Properties predicted by machine learning for materials that may not exist

Calculations on the Ir(111)/TiSi-terminated Ti₅Si₃(101̄1) interface with ML-r²SCAN+rVV10 (remark: this method failed a lab check) yield a W_sep of 4.95 J m⁻².
With ML-r²SCAN+rVV10, we obtain for melt-quenched amorphous Ta₂O₅–TiO₂ (75.4 mol% Ta₂O₅, 24.6 mol% TiO₂) (remark: a learned potential made the glass) a Young modulus of 94 GPa.
With ML-r²SCAN+rVV10 with HSE06 band edges, we obtain for a film of hexagonal Ti(101̄0) on cubic SrO(100) (remark: this method failed a lab check) a φ_Bn of 0.36 eV.
With ML-r²SCAN on a learned potential's paths, we obtain for magnesium vacancy hopping in monoclinic MgSiO₃ [P2₁/c] (ion charge: 2, path: the easiest) a migration barrier E_m of 1.28 eV.
With ML-r²SCAN+rVV10, we obtain for the (101̄4) surface plane of rhombohedral Ag₂ZnAs (silver zinc arsenide) [R3] an electron work function of 4.62 eV.
Calculations on tellurium at the bismuth position (Te_{Bi}) in orthorhombic Bi₂Se₃ (bismuth selenide) [Pnma] (in the growth environment that most promotes this defect) with ML-r²SCAN+rVV10 with HSE06 band edges (remark: further charges may be stable) yield an energy of defect formation with the Fermi level at the gap centre of 0.33 eV.
Calculations on P4/nmm LiOH(001) on Fm-3m LaN(100) with ML-r²SCAN+rVV10 with HSE06 band edges yield a valence-band edge of LiOH above that of LaN of -3.80 eV.
Calculations on a nitrogen antisite on the aluminum site (N_{Al}) in monoclinic FeAl₃N₄ (iron aluminum nitride) [Cm] with ML-r²SCAN with HSE06 band edges (remark: further charges may be stable) yield a charge-state transition level (+1/0) referenced to the VBM of 1.77 eV.
With ML-r²SCAN+rVV10 with HSE06 band edges, we obtain for ML Sb₂Te₃ on a V(110) electrode (remark: this method failed a lab check) a φ_Bn of -0.18 eV.
Calculations on BaLaTaO5 [I-4] with ML-r²SCAN, quasi-harmonic to first order yield a r2SCAN-calculated average linear thermal expansivity at T = 300 K of 9.0 ppm/K.
With ML-r²SCAN+rVV10 with HSE06 band edges, we obtain for a film of cubic NiAl(110) on cubic K₂O(110), coincidence cell 3 (remark: this method failed a lab check) a φ_Bn of 0.75 eV.
With ML-DFT-r2SCAN, we obtain for orthorhombic LaInS₃ (lanthanum indium sulfide) [Pmmm] (300 K) a lattice thermal conductivity κ_l in the absence of isotopic disorder of 2.07 W/(m·K).
With ML-G0W0 with spin-orbit coupling, we obtain for monoclinic NaZnGaSe₃ (sodium zinc gallium selenide) [Cm] an estimated E_g of 2.50 eV.
Calculations on NbCrN on CdTe(110) with ML-r²SCAN with HSE06 band edges (remark: this method failed a lab check) yield a φ_Bn of 0.08 eV.
Calculations on tetragonal Ir₅Si₆Au [I4mm] with ML-DFT-r2SCAN yield an intrinsic resistivity at 300 K of 26.9 micro-ohm cm.
Calculations on Zr dissolved in Mo at 650 K with ML-DFT-r2SCAN yield an intergranular segregation free energy of -0.61 eV.
Calculations on Sᵢ diffusion in tetragonal Mg₂TiS₄ (magnesium titanium sulfide) [P4₁22] (path: the easiest) with ML-HSE06 on a learned potential's paths yield a migration barrier E_m of 0.34 eV.
Calculations on the (10-14) surface of HfZr2O6 [R-3m] (from the bulk band edges) with ML-DFT-HSE06 yield an IP of 7.44 eV.
With ML-DFT-r2SCAN, we obtain for cubic NaAuGe (sodium gold germanide) [F4̄3m] a formation enthalpy of -0.12 eV per atom.
Calculations on Si(110) covered by Pt₃In, with Ti segregated at the interface with ML-r²SCAN with HSE06 band edges (remark: this method failed a lab check) yield a φ_Bn of 0.65 eV.
With ML-r²SCAN+rVV10, we obtain for rhombohedral RbKAl₂Cl₈ (rubidium potassium aluminum chloride) [R3̄] a formation enthalpy of -2.10 eV per atom.
Calculations on melt-quenched amorphous Y₂O₃–SiO₂–ZrO₂ (55 mol% Y₂O₃, 32.6 mol% SiO₂, 12.4 mol% ZrO₂) with ML-DFT-r2SCAN (remark: a learned potential made the glass) yield a DC dielectric constant of 15.9.
Calculations on the oxygen vacancy (V_{O}) in trigonal MgLa₂O₆ (magnesium lanthanum oxide) [P3̄1m] with ML-r²SCAN with HSE06 band edges (remark: further charges may be stable) yield a charge-state transition level (+1/0) referenced to the VBM of 1.11 eV.
With ML-r²SCAN+U, we obtain for orthorhombic NiNb₂O₆ (nickel niobium oxide) [Pbcn] a hole eff. mass of 4.5 m_e.